Estimates, from a fitted model

For each compound: ML-estimated static relative permittivity; ML-estimated Debye characteristic temperature [K]
NdBN2 [R-3c]: 18.2 404
Ba5Nd4CoTcO14: 22.7 353
Ba5Ta2Sb2O15: 21.1 387
Rb3SmV2O8: 11.5 292
CsTaO3: 127 264
PbZr0.32Ti0.68O3: 243 303
PtBr4: 5.5 126
BeInSiO4(OH) [P21/c]: 8.1 580
Sr2Si2NiO7: 8.4 491
La2O21Si8Tl4: 9.7 338
HfPN3: 17.0 549
ZnICl: 5.9 142
LiSc4BC4: 19.5 617
NaTi2YS6: 32.1 306
In0.88B0.12N: 13.6 410
Ca3V2NiO9: 11.2 514